Properties predicted by machine learning for materials that may not exist (not calculations)

ML-DFT (r2SCAN) gives the V-Mo-Au compound V3Mo2Au in P4/mmm a predicted band gap of 0.00 eV.
ML-DFT (r2SCAN) gives the potassium niobium oxide KNb8O14 in Pbam a predicted band gap of 0.00 eV.
ML-DFT (r2SCAN) gives the Pt-V-Be compound PtV2Be2 in I4/mmm a predicted band gap of 0.00 eV.
ML-r2SCAN+rVV10 predicts that the thallium plutonium bromide TlPuBr6 in R-3 has a predicted band gap of 0.52 eV.